Estimated by a model fitted to DFT

{"compound": "Sr2Nb5O9 (001) (P4/mmm)/AgIn5Se8 (001) (P-42m)", "method": "ML-r2SCAN+rVV10", "remark": "this method failed a lab check: work of separation", "ideal work of separation [J/m²]": 1.1}
{"compound": "P6/mmm ThIr5(0001) on P63/mmc Ti(10-11)", "method": "ML-r2SCAN+rVV10", "ideal work of separation [J/m²]": 7}
{"compound": "Ti3AlC (100) (Pm-3m)/V (100) (Im-3m)", "method": "ML-r2SCAN+rVV10", "ideal work of separation [J/m²]": 5}
{"compound": "I4/mcm W2B(001) on P4/mmm FePt(001)", "method": "ML-r2SCAN+rVV10", "ideal work of separation [J/m²]": 6.6}
{"compound": "P6/mmm TiB2(10-11) on Fd-3m LiGa(110)", "method": "ML-r2SCAN+rVV10", "ideal work of separation [J/m²]": 2.2}
{"compound": "Ca (111)/LiF (110)", "method": "ML-r2SCAN+rVV10", "remark": "this method failed a lab check: a work of adhesion's change between two substrates", "ideal work of separation [J/m²]": 0.6}
{"compound": "NbIr3 (100) (Pm-3m)/Ni2In3 (0001) (P-3m1)", "method": "ML-r2SCAN+rVV10", "ideal work of separation [J/m²]": 3.5}
{"compound": "Nb3Au (111) (Pm-3n)/DyH2 (111) (Fm-3m)", "method": "ML-r2SCAN+rVV10", "ideal work of separation [J/m²]": 2.5}
{"compound": "Ibam V6Si5(011) on P4/mbm Nb3B2(100)", "method": "ML-r2SCAN+rVV10", "ideal work of separation [J/m²]": 4.2}
{"compound": "Ni3S2 (01-12) (R32)/SrRuO3 (100) (Pnma)", "method": "ML-r2SCAN+rVV10", "ideal work of separation [J/m²]": 2.4}
{"compound": "Ni (110) (Fm-3m)/TmTl (111) (Pm-3m)", "method": "ML-r2SCAN+rVV10", "ideal work of separation [J/m²]": 3.3}
{"compound": "Pm-3m ScAl3(110) on Pm-3m CuAu3(100)", "method": "ML-r2SCAN+rVV10", "ideal work of separation [J/m²]": 3.1}
{"compound": "Pbam Bi2Al4O9(100) on P-43m Cu3NbSe4(110)", "method": "ML-r2SCAN+rVV10", "ideal work of separation [J/m²]": 1.3}
{"compound": "Pm-3m VIr3(111) on P6/mmm SrPd5(0001)", "method": "ML-r2SCAN+rVV10", "ideal work of separation [J/m²]": 4.4}
{"compound": "Mg (0001) (P6_3/mmc)/Nb2O5 (100) (C2/c)", "method": "ML-r2SCAN+rVV10", "remark": "this method failed a lab check: work of separation", "ideal work of separation [J/m²]": 1.3}
{"compound": "HfRu (100) (Pm-3m)/Rh2P (100) (Fm-3m)", "method": "ML-r2SCAN+rVV10", "ideal work of separation [J/m²]": 5.6}
{"compound": "YB2 (10-10) (P6/mmm)/Ir2Si (001) (Pnma)", "method": "ML-r2SCAN+rVV10", "ideal work of separation [J/m²]": 4.8}
{"compound": "CdF2 (111) (Fm-3m)/CrI3 (0001) (R-3)", "method": "ML-r2SCAN+rVV10", "ideal work of separation [J/m²]": 0.3}
{"compound": "Al (111)/MoB (112)", "method": "ML-r2SCAN+rVV10", "remark": "this method has passed no lab check, and failed one on pairs that react", "ideal work of separation [J/m²]": 3.1}
{"compound": "IrSi (101) (Pnma)/TbHg (110) (Pm-3m)", "method": "ML-r2SCAN+rVV10", "ideal work of separation [J/m²]": 2.8}
{"compound": "ZrTe3 (001) (P2_1/m)/Cu2CdSnS4 (001) (I-42m)", "method": "ML-r2SCAN+rVV10", "remark": "this method failed a lab check: work of separation", "ideal work of separation [J/m²]": 0.4}
{"compound": "LaCuOS (001) (P4/nmm)/La4Ti3O12 (10-14) (R-3)", "method": "ML-r2SCAN+rVV10", "ideal work of separation [J/m²]": 1.3}
{"compound": "MgCl2 (0001) (P-3m1)/CaTe (100) (Fm-3m)", "method": "ML-r2SCAN+rVV10", "ideal work of separation [J/m²]": 0.2}
{"compound": "Nb5Ge3 (110) (I4/mcm)/Cu2GeS3 (010) (Cc)", "method": "ML-r2SCAN+rVV10", "remark": "this method failed a lab check: work of separation", "ideal work of separation [J/m²]": 2.8}